formula & space group & case & method & remark & result \\
\hline
Zn3Bi2O6 & I4/mmm & (101) surface & ML-r2SCAN meta-GGA & - & valence band maximum below the vacuum level 5.2 eV \\
PdPt$_{5}$B$_{3}$ & C2/m, monoclinic & - & ML-r2SCAN meta-GGA & - & B$_{0}$ 220 GPa \\
CaBi$_{6}$V$_{4}$O$_{20}$ & P-1, triclinic & Co replacing vanadium (Co$_{\mathrm{V}}$) & ML-HSE06 hybrid DFT & further charges may be stable & acceptor ionization energy (-/0) 0.7 eV \\
Hf3Ta5Ga2B6Ir4W3 & P3 & (0001) surface & ML-r2SCAN meta-GGA & - & E$_{vac}$ − E$_{F}$ 4.6 eV \\
AuAsF$_{6}$ & Fm-3m, cubic & - & ML-r2SCAN meta-GGA & - & m$_{e}$* 0.5 m0 \\
BiNiAtO$_{6}$ & P312, trigonal & - & ML-r2SCAN+U & - & formation energy -0.8 eV/atom \\
In$_{0.75}$Ga$_{0.25}$As$_{0.5625}$P$_{0.4375}$/In$_{0.5}$Al$_{0.5}$As, coherently strained to (001)-oriented GaAs & - & - & ML-HSE06 with spin–orbit coupling & this method failed a lab check & conduction band step from the first layer to the second layer 0.5 eV \\
U$_{5}$NiGe$_{3}$ & P6$_{3}$/mcm, hexagonal & - & ML-r2SCAN meta-GGA & - & B$_{0}$ 90 GPa \\